Surrogate-model predictions

ML-r2SCAN+rVV10 run on Pm-3m Ni3Ge(110) on R-3c Ni3C(01-12) finished: work of separation W_sep = 4.53 J m⁻²
ML-r2SCAN+rVV10 run on Fd-3m LaMg2(100) on Pm-3m ScRh3(100) finished: work of separation W_sep = 3.85 J m⁻²
ML-r2SCAN+rVV10 run on CoSn2(100) grown on NaScO2(10-14) (remark: this method failed a lab check: work of separation) finished: work of separation W_sep = 0.55 J m⁻²
ML-r2SCAN+rVV10 run on WSi2(001) grown on HfRu(100) finished: work of separation W_sep = 5.61 J m⁻²
ML-r2SCAN+rVV10 run on Pcca BiGaO3(001) on 4H SiC(11-20) finished: work of separation W_sep = 2.18 J m⁻²
ML-r2SCAN+rVV10 run on P41212 Ti5Si4(100) on P3121 BiPO4(0001) (remark: this method failed a lab check: work of separation) finished: work of separation W_sep = 2.49 J m⁻²
ML-r2SCAN+rVV10 run on Pt3Sn(111) on SnO2(110) (rutile structure) (remark: this method failed a lab check: a work of adhesion's change between two substrates) finished: work of separation W_sep = 1.39 J m⁻²
ML-r2SCAN+rVV10 run on PbS(100) grown on RbAgO(110) finished: work of separation W_sep = 0.42 J m⁻²
ML-r2SCAN+rVV10 run on WB2(0001) grown on Fe3O4(111) finished: work of separation W_sep = 3.6 J m⁻²
ML-r2SCAN+rVV10 run on CaAg(010) grown on LiTl(100) finished: work of separation W_sep = 1.2 J m⁻²
ML-r2SCAN+rVV10 run on Pnma LaGaO3(100) on Fd-3m La2Hf2O7(110) finished: work of separation W_sep = 0.98 J m⁻²
ML-r2SCAN+rVV10 run on Cu(001) on N-ended Ta2N(0001) (ε-Fe2N structure) (remark: this method has passed no lab check, and failed one on pairs that react) finished: work of separation W_sep = 2.13 J m⁻²
ML-r2SCAN+rVV10 run on Fm-3m HfC(100) on P212121 Ag2SiO3(001) (remark: this method failed a lab check: work of separation) finished: work of separation W_sep = 1.77 J m⁻²
ML-r2SCAN+rVV10 run on NbSe2(0001) grown on ZnV2O6(10-1) (remark: this method failed a lab check: work of separation) finished: work of separation W_sep = 0.3 J m⁻²
ML-r2SCAN+rVV10 run on NbSi2(10-11) grown on Nb3Al2C(100) finished: work of separation W_sep = 3.74 J m⁻²
ML-r2SCAN+rVV10 run on Im-3m Mo(100) on Pnma Pd3B(110) finished: work of separation W_sep = 4.06 J m⁻²
ML-r2SCAN+rVV10 run on PtSe2(0001) grown on Sc3InN(100) finished: work of separation W_sep = 1.94 J m⁻²
ML-r2SCAN+rVV10 run on δ-NbN(100) grown on YCo5(10-10) finished: work of separation W_sep = 3.17 J m⁻²
ML-r2SCAN+rVV10 run on CaF2(110) grown on Sr3Ti2O7(001) finished: work of separation W_sep = 0.63 J m⁻²
ML-r2SCAN+rVV10 run on trigonal GeO2(10-10) grown on BaMg2Bi2(0001) finished: work of separation W_sep = 2.14 J m⁻²
ML-r2SCAN+rVV10 run on CoPt(100) grown on δ-NbN(100) finished: work of separation W_sep = 2.95 J m⁻²
ML-r2SCAN+rVV10 run on Mg2Sn(110) grown on Rb2S(110) finished: work of separation W_sep = 0.56 J m⁻²
ML-r2SCAN+rVV10 run on Ni(111)/ReB2(10−10) (rhenium diboride structure) (remark: this method has passed no lab check, and failed one on pairs that react) finished: work of separation W_sep = 4.78 J m⁻²
ML-r2SCAN+rVV10 run on R-3m PtTe(0001) on P63/mmc Ta2AlC(0001) finished: work of separation W_sep = 2.34 J m⁻²